Estimates for ideal, clean interfaces

According to ML-predicted r2SCAN+rVV10, Fm-3m ScSe(100) on R-3m KYS2(10-11) (remark: this method failed a lab check: work of separation) has a work of separation of 0.4 J/m². According to ML-predicted r2SCAN+rVV10, cubic scandium monosulfide (100) deposited on fcc nickel(100) has a work of separation of 2.5 J/m². At the ML-predicted r2SCAN+rVV10 level, titanium disilicide (001) [Cmcm] deposited on orthorhombic strontium hafnate (001) (remark: this method failed a lab check: work of separation) shows a work of separation of 1.7 J/m². At the ML-predicted r2SCAN+rVV10 level, Fd-3m LuIr2(100) on P63mc BeO(10-10) (remark: this method failed a lab check: work of separation) shows a work of separation of 1.2 J/m². According to ML-predicted r2SCAN+rVV10, cerium(111) in contact with strontium stannate (001) (remark: this method failed a lab check: a work of adhesion's change between two substrates) has a work of separation of 3.7 J/m². According to ML-predicted r2SCAN+rVV10, Pm-3m BaMoO3(111) on I-42d CuInS2(103) (remark: this method failed a lab check: work of separation) has a work of separation of 2.4 J/m². According to ML-predicted r2SCAN+rVV10, monoclinic cobalt monogermanide (100) deposited on orthorhombic bismuth oxysulfide (021) (remark: this method failed a lab check: work of separation) has a work of separation of 1 J/m². According to ML-predicted r2SCAN+rVV10, cubic tantalum carbide (100) deposited on titanium dioxide (110) [P4₂/mnm] (remark: this method failed a lab check: work of separation) has a work of separation of 0.9 J/m². According to ML-predicted r2SCAN+rVV10, Fm-3m YH2(111) on Im-3m Cs(110) has a work of separation of 0.4 J/m². According to ML-predicted r2SCAN+rVV10, lead(001) in contact with boron oxide (011̄1) (remark: this method failed a lab check: a work of adhesion's change between two substrates) has a work of separation of 0.3 J/m². At the ML-predicted r2SCAN+rVV10 level, hexagonal titanium(101̄0) deposited on rhombohedral magnesium cyanamide (011̄2) (remark: this method failed a lab check: work of separation) shows a work of separation of 1.4 J/m². At the ML-predicted r2SCAN+rVV10 level, tetragonal HfSiS(001) deposited on orthorhombic Ag₂BaSnS₄(001) (remark: this method failed a lab check: work of separation) shows a work of separation of 0.4 J/m². According to ML-predicted r2SCAN+rVV10, P4/mbm Mo3B2(110) on Fm-3m Al(111) has a work of separation of 4 J/m². At the ML-predicted r2SCAN+rVV10 level, hexagonal magnesium diboride (0001) deposited on cubic boron phosphide (111)B (remark: this method failed a lab check: work of separation) shows a work of separation of 2.8 J/m². At the ML-predicted r2SCAN+rVV10 level, AuCu3-type TmIn₃(110) deposited on orthorhombic strontium stannate (001) (remark: this method failed a lab check: work of separation) shows a work of separation of 2.2 J/m². At the ML-predicted r2SCAN+rVV10 level, tin(100) in contact with tantalum(V) nitride (110) (remark: this method failed its lab check) shows a work of separation of 0.9 J/m². According to ML-predicted r2SCAN+rVV10, hexagonal yttrium diboride (101̄1) deposited on cubic SrHg(111) has a work of separation of 1.7 J/m². At the ML-predicted r2SCAN+rVV10 level, rhombohedral Ti₅Al₂C₃(0001) deposited on D022 NbGa₃(112) shows a work of separation of 3.9 J/m². According to ML-predicted r2SCAN+rVV10, hexagonal SrPd₅(101̄0) deposited on fcc gold(110) has a work of separation of 2.8 J/m². According to ML-predicted r2SCAN+rVV10, hexagonal scandium diboride (112̄0) deposited on tetragonal dicobalt boride (211) has a work of separation of 4.2 J/m². At the ML-predicted r2SCAN+rVV10 level, zircon-type zirconium silicate (100) deposited on monoclinic Ag₂SiS₃(101̄) shows a work of separation of 0.3 J/m². At the ML-predicted r2SCAN+rVV10 level, cubic scandium trialuminide (100) deposited on hexagonal LaCu₂(101̄1) shows a work of separation of 2.5 J/m². At the ML-predicted r2SCAN+rVV10 level, cubic Sc₃InN(110) deposited on tetragonal hafnium oxide (100) (remark: this method failed a lab check: work of separation) shows a work of separation of 2.1 J/m². At the ML-predicted r2SCAN+rVV10 level, I4/mmm SrGa4(112) on P4/nmm AgLaOS(102) (remark: this method failed a lab check: work of separation) shows a work of separation of 1 J/m². At the ML-predicted r2SCAN+rVV10 level, cubic BaMoO₃(100) deposited on C15 YRh₂(100) shows a work of separation of 2.4 J/m². According to ML-predicted r2SCAN+rVV10, cubic TiIr₃(111) deposited on rhombohedral gallium fluoride (011̄2) (remark: this method failed a lab check: work of separation) has a work of separation of 0.9 J/m². According to ML-predicted r2SCAN+rVV10, I4/mmm In(101) on Cmcm HfSi2(001) has a work of separation of 1.4 J/m². At the ML-predicted r2SCAN+rVV10 level, monoclinic cobalt monogermanide (110) deposited on Td-WTe₂(001) shows a work of separation of 1.2 J/m². According to ML-predicted r2SCAN+rVV10, orthorhombic chrome carbide (001) deposited on rhombohedral nickel carbide (112̄3) has a work of separation of 4.9 J/m². At the ML-predicted r2SCAN+rVV10 level, Immm V3B4(112) on P6/mmm TaB2(10-11) shows a work of separation of 3.5 J/m². At the ML-predicted r2SCAN+rVV10 level, Pm-3m PrB6(111) on P63/mmc V2AlC(0001) shows a work of separation of 4.1 J/m². According to ML-predicted r2SCAN+rVV10, δ-UO₃(110) deposited on 1:2 ordered perovskite barium magnesium niobate (101̄2) has a work of separation of 1.9 J/m².